Estimates, from a fitted model

Columns: ML-estimated band-gap energy [eV]; ML-estimated mean atomic volume [Å³/atom]
In$_4$O$_{12}$Te$_3$ is 3.58 13.81
As$_6$HgMgSi$_2$Te$_3$ is 1.01 25.4
O$_9$Sr$_3$Ta$_2$Zn is 4.47 12.89
CdAl$_2$S$_{3.6}$As$_{0.4}$ is 3.38 22.5
SnCo2I6O19 is 2.98 14.71
Ge3Bi2.97Er0.03O10.5 is 3.46 14.78
AgNd3S7Sn is 2.28 22.6
K$_{0.9}$Na$_{0.1}$F is 10.34 18.56
Ce$_{0.4}$Pr$_{1.6}$O$_3$ is 2.44 16.17
Eu3Sb2Te8 is 0.39 32.3
MgCd2HgTe4 is 1.27 33.2
B$_2$Br$_4$O$_{13}$ is 5.02 14.01
Ni0.93Fe0.07O [Fm-3m] is 3.71 9.19
AgLaS$_4$Zr is 1.83 23.3
Cs$_2$AgBi$_{0.55}$Sb$_{0.45}$Br$_6$ is 2.15 36.0
Au$_2$Ge$_2$MnSe$_6$ is 1.54 24.8
CaSe$_3$O$_{7.6}$S$_{0.4}$ is 4.49 14.92
As$_2$Ba$_4$Ga$_2$La$_2$Se$_{13}$ is 1.91 28.8
Cs2Sr7Al6F34 [C2/m] is 10.41 14.11
CsCu$_2$Se$_6$Te is 1.32 27.5
Sb$_{0.22}$Bi$_{0.78}$SeI is 1.35 32.0
InNaS$_{0.77}$Se$_{1.23}$ is 2.54 23.0
Co$_{0.6}$Cd$_{0.4}$SiO$_3$ is 3.77 11.16
Ga$_{1.6}$Cu$_{0.24}$S$_{2.76}$ is 2.53 20.9